formula & symmetry & case & functional & remark & result \\
\hline
Hf23N9O3 & P3212 & - & ML-DFT-r2SCAN & - & K$_0$ 196 GPa \\
Zn$_7$Cu$_4$La$_3$ & #12 & - & ML-DFT-r2SCAN & - & predicted band gap 0.00 eV \\
NiAlIO6 & P42nm & - & ML-DFT-r2SCAN & - & hole effective mass 8.4 m_e \\
Hf$_{0.9}$La$_{0.1}$O$_{1.95}$/4H-SiC heterojunction & - & - & ML-r2SCAN with hybrid band edges & a learned potential made the glass; this method failed a lab check & electron barrier from 4H-SiC into Hf$_{0.9}$La$_{0.1}$O$_{1.95}$ 0.83 eV \\
Cd$_x$Mg$_{1-x}$Te (x = 0.75)–ZnTe heterointerface, pseudomorphic on MgTe(001) & - & - & ML-HSE06+SOC & this method failed a lab check & hole barrier from Cd$_{0.75}$Mg$_{0.25}$Te into ZnTe -0.33 eV \\
Zn4MgRu & F-43m & neutral Mg vacancy, Mg-rich & ML-DFT-r2SCAN & - & defect formation energy 1.27 eV \\
Ta(110) deposited on sinoite-structured Si$_2$N$_2$O(110) & - & - & ML-r2SCAN+rVV10 with HSE06 band edges & - & n-type Schottky barrier 3.62 eV \\
Pb(OH)Cl & Pm & - & ML-r2SCAN+rVV10 & - & hole effective mass 1.17 m_e \\
amorphous Si61Ta28Y11 oxide & - & - & ML-DFT-r2SCAN & a learned potential made the glass & formation energy E$_f$ -3.01 eV/atom \\
BeLa$_6$Li$_{24}$Si$_3$As$_{16}$ & #82 & As$_\text{Li}$ center & ML-r2SCAN+rVV10 with HSE06 band edges & further charges may be stable & (0/-) charge transition level above the VBM 0.84 eV \\
Sc$_7$CoBr$_{12}$(11$\bar{2}$0) surface & #148 & from the bulk band edges & ML-DFT-r2SCAN & - & ionization energy 4.05 eV \\
Ag11V4O16 & P1 & - & ML-r2SCAN+U & without LO-TO splitting & top zone-centre optical mode 855 cm⁻¹ \\